ML-r2SCAN meta-GGA gives NaNiSe₄ in C2/m an interband imaginary permittivity ε″ at 0.75 eV of 19.5.
ML-r²SCAN+rVV10 with HSE06 band edges predicts that Co replacing Sn in tin selenide (SnSe) in Pnma (remark: further charges may be stable) has a (1-/0) thermodynamic transition level below the conduction band edge of 0.26 eV.
ML-r2SCAN meta-GGA gives Ba₃Al₃NbSi₂O₁₄ in P321 (temp. 300 K) a median velocity of the phonons responsible for heat conduction of 2.83 km/s.
ML-r2SCAN meta-GGA predicts that Cr₃Al₈ in C2/m has a net magnetization of 0.000 Bohr magnetons per atom.